compound & space group & functional & max. energy harvesting FoM [GPa] \\
\hline
AlNaP2Se6 & No. 43 & ML-r²SCAN & 0.2 \\
C13H12O4 & P21 & ML-r2SCAN+rVV10 and r2SCAN & 0.3 \\
V2FeP2RuO13 & No. 102 & ML-r2SCAN+U and HSE06 & 1.4 \\
MnZn3F8 & No. 1 & ML-r2SCAN+U and HSE06 & 1.3 \\
Co4ZrS8 & F-43m & ML-r²SCAN & 0.2 \\
HfTiO4 & P21212 & ML-r²SCAN & 0.7 \\
SnLaNa & No. 216 & ML-r²SCAN & 0.2 \\
In3La3Ba2Te5S9 & No. 146 & ML-r²SCAN & 1.5 \\
C12H24I2CaN6O7 & C2 & ML-r2SCAN+rVV10 and r2SCAN & 0.5 \\
La5Te3Ir2O20 & No. 43 & ML-r²SCAN & 1.6 \\
SrGeWO6 & P312 & ML-r²SCAN & 1.5 \\
InTmBa2O5 & No. 36 & ML-r²SCAN & 1.6 \\
Na2ZrF6 (sodium hexafluorozirconate) & No. 186 & ML-r²SCAN & 0.9 \\
CaZnSi2As4 & No. 82 & ML-r²SCAN & 13.2 \\
Au2Ni4Ti3Sb2 & No. 121 & ML-r²SCAN & 1.0 \\
MgPdSe & No. 198 & ML-r²SCAN & 0.4 \\
RbHfIO6 & P312 & ML-r²SCAN & 0.3 \\
BaSb2SF16 & No. 1 & ML-r2SCAN+rVV10 and r2SCAN & 1.0 \\
SnZnAsP & No. 9 & ML-r²SCAN & 0.0 \\
Cr2BaO4 & No. 80 & ML-r²SCAN & 1.1 \\
Lu2MgFe2Mo2PdO13 & C2 & ML-r2SCAN+U and HSE06 & 2.7 \\
Sr2BiAlSe5 & P21 & ML-r2SCAN+rVV10 and r2SCAN & 0.8 \\
CuBeSeS & Cc & ML-r2SCAN+rVV10 and r2SCAN & 0.7 \\
ZrLa2CaO6 & No. 78 & ML-r²SCAN & 0.2 \\
MoSnTiO6 & No. 102 & ML-r2SCAN+U and HSE06 & 0.5 \\
Sr2Nb2O7 & Cmc21 & ML-r²SCAN & 18.0 \\
V6Si18As6Ir2Ru3 & No. 9 & ML-r²SCAN & 0.6 \\
Bi2AlBaS6 & No. 5 & ML-r2SCAN+rVV10 and r2SCAN & 4.1 \\
CrGaLa3S7 & No. 173 & ML-r2SCAN+rVV10 and r2SCAN & 6.0 \\
Sn4Cr4Ge4O21F3 & No. 17 & ML-r2SCAN+U and HSE06 & 0.1 \\
Tl3ZrCe2PO13 & No. 20 & ML-r²SCAN & 1.2 \\
TiMgAg2Se2S2 & No. 5 & ML-r²SCAN & 1.5 \\